ML estimates for real and hypothetical materials.

## AuPb2Ge(001) slab [Cmcm, #63]
an ML model of the study of adsorption in HSE06+D4 (starting from r2SCAN's structures) results
adsorption energy of O by HSE06+D4: 0.92 eV

## Mg2Y2O5 [Cmcm], (130) surface
an ML model of the study of adsorption in HSE06+D4 (starting from r2SCAN's structures) results
adsorption energy of F by HSE06+D4: 0.16 eV

## Pt3CuSn4(010) slab [P21, #4]
ML-r2SCAN meta-GGA results
adsorption energy of O by r2SCAN: 1.01 eV

## LaOs4Sb12(001) slab [P4mm, #99]
ML-RPBE results
adsorption energy of N by RPBE: 0.52 eV

## NiAu2Zn(111) slab [P4/mmm, #123]
ML-RPBE results
adsorption energy of OH by RPBE: 0.41 eV

## Ti2CoIrTe2 [P212121], (001) surface
ML-r2SCAN meta-GGA results
adsorption energy of Cl by r2SCAN: -2.06 eV

## CuAgSb [F-43m], (100) surface
an ML model of the study of adsorption in HSE06+D4 (starting from r2SCAN's structures) results
adsorption energy of H by HSE06+D4: 0.02 eV

## Y2Ni3PdAs4(112) slab [P-4m2, #115]
ML-r2SCAN meta-GGA results
adsorption energy of Cl by r2SCAN: -1.76 eV

## Tb4Rh7P6 [Im-3m], (111) surface
ML-r2SCAN meta-GGA results
adsorption energy of H by r2SCAN: -0.64 eV

## Sc6In2SbCN2(010) slab [Cmmm, #65]
ML-RPBE results
adsorption energy of N by RPBE: -0.42 eV

## HfTl3Ge2(11-3) slab [C2/m, #12]
ML-r2SCAN meta-GGA results
adsorption energy of H by r2SCAN: -0.17 eV

## MgTa5Se3 [Pca21], (110) surface
ML-RPBE results
adsorption energy of O by RPBE: -1.64 eV

## HfMoO2(100) slab [C2/m, #12]
ML-r2SCAN meta-GGA results
adsorption energy of CH3 by r2SCAN: 0.11 eV

## Sr3Cr2O6(001) slab [I4/mmm, #139]
an ML model of the study of adsorption in HSE06 (starting from r2SCAN's structures) results
adsorption energy of CO by HSE06: -0.51 eV

## In2SnS [I-42d], (110) surface
ML-RPBE results
adsorption energy of N by RPBE: 1.24 eV

## trinickel silicide(210) slab [Pm-3n, #223]
ML-RPBE results
adsorption energy of O by RPBE: 0.09 eV

## Pt8AuTe7(10-10) slab [R3m, #160]
an ML model of the study of adsorption in HSE06 (starting from r2SCAN's structures) results
adsorption energy of H by HSE06: -0.39 eV

## La6Mn7Ir5N14(10-1) slab [C2/m, #12]
an ML model of the study of adsorption in HSE06+D4 (starting from r2SCAN's structures) results
adsorption energy of S by HSE06+D4: -2.14 eV

## TaAlGe(111) slab [Fdd2, #43]
an ML model of the study of adsorption in HSE06 (starting from r2SCAN+rVV10's structures) results
adsorption energy of O by HSE06: -1.55 eV

## NbSbS4(010) slab [Cmm2, #35]
ML-RPBE results
adsorption energy of N by RPBE: 1.82 eV

## PdBi [P63/mmc], (11-22) surface
ML-RPBE results
adsorption energy of H by RPBE: 0.24 eV

## CsCaNi(0001) slab [R-3m, #166]
an ML model of the study of adsorption in HSE06 (starting from r2SCAN+rVV10's structures) results
adsorption energy of S by HSE06: -1.82 eV

## Er3Ni6Ti2(211) slab [Im-3m, #229]
ML-r2SCAN meta-GGA results
adsorption energy of H by r2SCAN: -1.17 eV

## CeCoZn2(023) slab [Cmcm, #63]
ML-RPBE results
adsorption energy of F by RPBE: -1.74 eV

## Cu29Be3Fe4(001) slab [C2/m, #12]
ML-RPBE results
adsorption energy of COOH by RPBE: -0.47 eV

## Cr7Te8(11-20) slab [R-3, #148]
ML-r2SCAN meta-GGA results
adsorption energy of NH3 by r2SCAN: -1.02 eV

## YWBi2 [Pnma], (101) surface
ML-RPBE results
adsorption energy of N by RPBE: -0.72 eV

## HfPd3B4(10-10) slab [P63/m, #176]
an ML model of the study of adsorption in HSE06 (starting from r2SCAN's structures) results
adsorption energy of S by HSE06: -2.24 eV

## Ni2Sn6Pd4Rh3(10-12) slab [P63mc, #186]
ML-RPBE results
adsorption energy of H by RPBE: -0.33 eV

## LaMn(111) slab [Cm, #8]
ML-RPBE results
adsorption energy of O by RPBE: -2.53 eV

## Zr4MoN3(110) slab [Fm-3m, #225]
ML-r2SCAN meta-GGA results
adsorption energy of O by r2SCAN: -2.97 eV

## AcNiIrAs2(001) slab [P4/nmm, #129]
ML-RPBE results
adsorption energy of O by RPBE: -0.53 eV